| crystal | symmetry | method | predicted smallest direct band-gap energy Eg,dir [eV] |
|---|---|---|---|
| orthorhombic CsSr2TlCl6 | Pnma, no. 62 | ML-DFT-r2SCAN | 5.02 |
| tetragonal C13H6F5O | I41/a, no. 88 | ML-r2SCAN+rVV10 | 2.37 |
| monoclinic K4ScFePtCO5 | C2, no. 5 | ML-DFT-HSE06 | 2.50 |
| tetragonal Cu2VO4 | I41/a, no. 88 | ML-GW (G0W0@HSE06) | 1.58 |
| monoclinic HgAl2P2 | P21/c, no. 14 | ML-DFT-r2SCAN | 1.26 |
| orthorhombic Li2CrO4 | Cmcm, no. 63 | ML-DFT-r2SCAN | 2.92 |
| triclinic Ba2Sr3Nb10O30 | P1, no. 1 | ML-DFT-r2SCAN | 2.81 |
| Li8Zr4I3N7 | Ibca | ML-DFT-HSE06 | 2.59 |
| rhombohedral LaH3F6 | R3m, no. 160 | ML-DFT-HSE06 | 9.48 |
| orthorhombic FePtInO5 | P2221, no. 17 | ML-r2SCANh | 2.45 |
| rhombohedral Ga2S3 | R-3m, no. 166 | ML-r2SCAN+D4 | 0.83 |
| orthorhombic BaSr5Al2Ga2O12 | Pnma, no. 62 | ML-r2SCAN+U | 4.25 |
| rhombohedral Ba2EuV2O8 | R-3m, no. 166 | ML-DFT-HSE06 | 1.61 |
| TiHf2O6 | Pmn21 | ML-DFT-HSE06 | 4.72 |
| triclinic P8H12O3 | P-1, no. 2 | ML-DFT-HSE06 | 4.20 |
| tetragonal AgCuCdCS4 | I-4, no. 82 | ML-HSE06+D3 | 2.33 |
| triclinic BaRe2NiCl2O8 | P-1, no. 2 | ML-DFT-r2SCAN | 2.78 |
| trigonal NaBaSbI6 | P312, no. 149 | ML-r2SCAN+rVV10 | 2.78 |
| orthorhombic Cs2AgAs | Cmcm, no. 63 | ML-DFT-HSE06 | 1.73 |
| tetragonal Zn2SnSiP4 | I-4, no. 82 | ML-r2SCANh | 2.18 |
| C4H7HgIN2OS2 | P21/c | ML-DFT-HSE06 | 3.93 |
| monoclinic Sr3Y4MnP2S15 | C2/c, no. 15 | ML-DFT-HSE06 | 2.94 |
| tetragonal NaCdHCl2 | P4/nmm, no. 129 | ML-DFT-HSE06 | 4.35 |
| monoclinic RbPaSiO5 | C2/c, no. 15 | ML-DFT-r2SCAN | 3.45 |